Surrogate-model predictions for possibly hypothetical materials (not simulated directly):

Y4Ge3S12 (I-4, no. 82) by ML-r2SCAN -> electron effective mass m* 2.1 m0